Crystal & Symmetry & Theory & C44 [GPa] \\
\hline
orthorhombic Ta3Ru2 & #65 & ML-r²SCAN & 86.5 \\